# Predictions of a model fitted to DFT for real and hypothetical materials

We ran ML-r²SCAN+U+rVV10 on La2NiTe2MoO12 (space group Cmc21) and found that its saturation magnetisation μ_0M_s is 0.004 T.
When Co5 Mn2 V1 (space group I4/mmm, tetragonal) is calculated with ML-r²SCAN, the saturation magnetisation μ_0M_s is 1.761 T.
We ran ML-r²SCAN on Be3 Ge1 Ni4 O12 (space group Im$\bar{3}$, cubic) and found that its saturation magnetisation μ_0M_s is 0.247 T.
We ran ML-r²SCAN on CeAgNi (space group P-6m2) and found that its saturation magnetisation μ_0M_s is 0.156 T.